Surrogate-model predictions

* bulk 2H-MoS2, vacancy of Mo next to interstitial Cr: estimated HSE06 (remark: shallow levels aren't counted) transition level above valence band (-1/-2) 1.38 eV
* rutile GeO2, C substituting for O next to an In_Ge substitution: surrogate HSE06 (remark: shallow levels aren't counted) -1/-2 level relative to the VBM 2.96 eV
* corundum (Al2O3), substitutional Sc on the Al site adjacent to substitutional In on the Al site: ML-predicted HSE06 (remark: shallow levels aren't counted) +1/0 thermodynamic level (from VBM) 0.34 eV
* 4H-SiC, first-neighbour pair formed by one Br atom in place of a host Si atom and one Cl atom in place of a host Si atom: ML-HSE06 (remark: shallow levels aren't counted) +3/+2 ionization level above the VBM 0.74 eV
* m-HfO2, Ba occupying one Hf site immediately neighbouring substitutional Ag on the Hf site: surrogate HSE06 (remark: shallow levels aren't counted) -3/-4 charge-state transition energy above the VBM 2.63 eV
* wurtzite ZnO, complex of a F_O substitution and interstitial Fe: ML-predicted HSE06 (remark: shallow levels aren't counted) +2/+1 thermodynamic level (from VBM) 1.87 eV
* quartz (SiO2) (space group P3221), complex of substitutional P on the O sublattice and Zr on the Si site: ML-HSE06 (remark: shallow levels aren't counted) +3/+2 thermodynamic level (from VBM) 1.16 eV
* monoclinic ZrO2, La on Zr's site next to P on Zr's site: ML-predicted HSE06 (remark: shallow levels aren't counted) (+3/+2) level measured from the valence band maximum 0.17 eV
* zinc blende Si₀.₅Ge₀.₅ (space group F4̄3m), substitutional nitrogen impurity at the silicon site next to vanadium at an interstitial site, ordered arrangement of the alloy atoms: estimated DFT-HSE06 (remark: shallow levels aren't counted) (+1/0) donor level above the valence band 0.48 eV
* alpha-GaN, first-neighbour pair formed by Re substituting for Ga and the Be_Ga substitutional defect: ML-predicted HSE06 (remark: shallow levels aren't counted) +2/+1 charge-state transition energy above the VBM 1.12 eV
* diamond cubic Si (space group Fd-3m), interstitial C next to interstitial Cr: ML-estimated HSE06 (remark: shallow levels aren't counted) ε(+1/0) − E_V 0.25 eV
* beta-Si3N4, C on the Si sublattice and Na occupying one Si site side by side: ML-HSE06 (remark: shallow levels aren't counted) ε(-3/-5) referenced to the valence band edge 5.35 eV
* Si2N2O (space group Cmc21), Ta on the Si site paired with interstitial Fe: ML-predicted HSE06 (remark: shallow levels aren't counted) ε(-2/-3) − E_V 6.46 eV
* bixbyite In2O3 (space group Ia-3), Ga on In's site next to interstitial N: ML-predicted HSE06 (remark: shallow levels aren't counted) (0/-1) level measured from the valence band maximum 2.44 eV
* litharge-type SnO, nearest-neighbour pair of the As_O substitutional defect and Si at a site normally held by Sn: ML-predicted HSE06 (remark: shallow levels aren't counted) 0/-1 ionization level above the VBM 0.31 eV
* tetragonal SrTiO3, C-on-O substitution paired with one N atom in place of a host O atom at nearest-neighbour distance: estimated HSE06 (remark: shallow levels aren't counted) +1/-1 thermodynamic level (from VBM) 2.88 eV